Values estimated by a neural network (not first-principles results):

We ran ML-HSE06 on a (011) slab of hafnium selenite (Hf(SeO3)2) in P2_1/c, monoclinic (from the bulk band edges) and found that its ionization potential is 8.68 eV.

We ran ML-r2SCAN on the a-SiO2/a-HfO2 interface with Gd–Nb oxide interlayer (cation ratio 50:50) (remark: a learned potential made the glass; this method failed a lab check; the HfO2 is largely crystalline) and found that its threshold shift is -0.208 V.

We ran ML-r²SCAN+rVV10 on the Zn (0001)/MgF2 (101) interface (remark: this method failed a lab check) and found that its work of separation is 0.34 J/m².

We ran an ML model of the study of adsorption in HSE06 (starting from r²SCAN's structures) on Ir4 Nb3 Zn1(111) surface in P4/mmm, tetragonal and found that its adsorption energy of CO by HSE06 is -2.29 eV.

We ran ML-DD-RSH-CAM on a vacancy on the Br sublattice (V_Br) in potassium hexabromotellurate (K2TeBr6) in P4/mnc, tetragonal (remark: further charges may be stable) and found that its transition level above valence band (+1/0) is 1.99 eV.

When the PbSn0.5Zr0.5O3/Pb0.5Ba0.5SnO3 heterojunction, strained to SrTiO3 (001) is calculated with an ML model of a dielectric-dependent hybrid + spin-orbit coupling (remark: this method failed a lab check), the electron barrier from the first layer into the second is -0.64 eV.

When At1 Br3 Cs4 in Cmmm, orthorhombic is calculated with ML-HSE06, the predicted band gap is 4.50 eV.

We ran ML-HSE06 on AcY3S4I4 in C2 and found that its predicted band gap is 3.56 eV.

We ran ML-HSE06 on Na3AlO2 in P-3m1 and found that its predicted band gap is 0.00 eV.

We ran an ML model of a dielectric-dependent hybrid + spin-orbit coupling on the La0.5Y0.5Al0.25Ga0.75O3/LaY0.25Al0.75O3 heterojunction, strained to Ba0.5Pb0.5Hf0.75Sn0.25O3 (001) (remark: this method failed a lab check) and found that its electron barrier from the first layer into the second is 0.49 eV.

We ran ML-r2SCAN on C1 Ge5 N4(310) surface in I4/m, tetragonal and found that its work function is 4.36 eV.

When amorphous Si65La35 oxynitride with 27% N is calculated with ML-r2SCAN (remark: a learned potential made the glass), the predicted gap with tail states is 3.39 eV.